Machine-learning estimates, not calculations

With ML-estimated DFT-HSE06, we obtain for the C(N)-Sn(Al) associate in 2H-aluminium nitride a binding energy (positive if they attract) (C_N(0) + Sn_Al(+1) → C_N–Sn_Al(+1)) of 0.63 eV.
Calculations on S migration by the interstitial mechanism in LaAlO3 in R-3c (rhombohedral, charge 0) with ML-predicted DFT-HSE06 yield a migration barrier of 1.22 eV.
Calculations on the Be(i)-Hf(i) associate in monoclinic hafnium(IV) oxide in P21/c, No. 14 with ML-predicted DFT-HSE06 yield a binding energy (positive if they attract) (Be_i(+2) + Hf_i(+4) → Be_i–Hf_i(+6)) of -1.32 eV.
Calculations on the O(C)-Ni(i) associate in 4H-carborundum with ML-predicted DFT-HSE06 yield a binding energy (positive if they attract) (O_C(0) + Ni_i(-1) → O_C–Ni_i(-1)) of 1.39 eV.
With ML-estimated DFT-HSE06, we obtain for the Ga(Mg)-Y(Mg) associate in rocksalt magnesium monoxide a binding energy (positive if they attract) (between neutral defects) of 1.75 eV.
Calculations on the C(P)-Mn(i) associate in zincblende indium monophosphide with ML-predicted DFT-HSE06 yield a binding energy (positive if they attract) (Fermi level at mid-gap) of 0.94 eV.
Calculations on interstitial Cr next to interstitial Si in diamond cubic Si in Fd-3m with ML-estimated DFT-HSE06 yield a binding energy (positive if they attract) (Cr_i(+1) + Si_i(+1) → Cr_i–Si_i(+2)) of 1.01 eV.
Calculations on the Ta(Si)-Zn(Si) associate in beta-trisilicon tetranitride with ML-predicted DFT-HSE06 (remark: shallow levels aren't counted) yield a transition level above valence band (-1/-2) of 4.99 eV.